Formula  Space group  System  Theory  Remark  Result
CsTeF<sub>5</sub>  Pmm2  -  ML-HSE06 hybrid DFT  -  estimated band gap 6.52 eV
Sc<sub>5</sub>Ge<sub>4</sub>Te<sub>2</sub>Pd<sub>5</sub>  P-3m1  -  ML-r2SCAN+rVV10  -  bulk modulus 106 GPa
C  Fd-3m  substitutional S dopant (SC)  ML-r2SCAN meta-GGA  further charges may be stable  transition level above valence band (0/-1) 5.02 eV
Sn<sub>2</sub>BNSe<sub>2</sub>(001) slab  P2<sub>1</sub>  from the bulk band edges  ML-r2SCAN+rVV10  -  ionization energy 4.71 eV
ZrSi5N8  P-6  -  ML-r2SCAN meta-GGA  -  formation energy -1.26 eV per atom
Y<sub>2</sub>CuSb<sub>4</sub>  P4/nmm  -  ML-r2SCAN meta-GGA  -  estimated band gap 0.00 eV
TiS<sub>3</sub>(001) slab  P2<sub>1</sub>/m  -  an ML model of the study of adsorption in HSE06+D4 (starting from r2SCAN's structures)  -  adsorption energy of O by HSE06+D4 2.28 eV
YPd<sub>6</sub>Cu<sub>6</sub>(031) slab  Immm  -  ML-r2SCAN+rVV10  -  work function 4.51 eV
β-AlIn<sub>0.5</sub>Ga<sub>0.5</sub>O<sub>3</sub>/β-Al<sub>1.25</sub>In<sub>0.5</sub>Ga<sub>0.25</sub>O<sub>3</sub> heterojunction on a (−201) β-Al<sub>1.25</sub>In<sub>0.25</sub>Ga<sub>0.5</sub>O<sub>3</sub> substrate  -  -  an ML model of a dielectric-dependent hybrid with spin–orbit coupling  this method failed a lab check  hole barrier from the first layer into the second 0.13 eV
Li<sub>2</sub>Mn<sub>2</sub>Ge<sub>3</sub>Br<sub>14</sub>  P-31m  -  ML-r2SCAN+U+rVV10 and HSE06  -  electronic permittivity 4.36
NaSmO<sub>2</sub>  I4<sub>1</sub>/amd  temperature: 300 K  ML-r2SCAN meta-GGA  -  isotopically pure lattice thermal conductivity 5.6 W/(m K)
Pt<sub>7</sub>AgP<sub>2</sub>  I4/mmm  -  ML-r2SCAN meta-GGA  -  plasma frequency 4.54 eV
SiO(TeO3)  C2/m  (100) surface  ML-r2SCAN+rVV10  -  ionization energy 6.54 eV
amorphous Sn53In23Ga17N7 oxide  -  -  ML-r2SCAN+rVV10  a learned potential made the glass  Young's modulus 123 GPa
cubic Pt(111) on top of orthorhombic ZnSb(100)  -  -  ML-r2SCAN+rVV10 with HSE06 band edges  this method failed a lab check  electron barrier 0.61 eV
Lu<sub>16</sub>O<sub>15</sub>Se<sub>8</sub>S  Cm  -  ML-r2SCAN meta-GGA  -  hole mass 0.91 m_e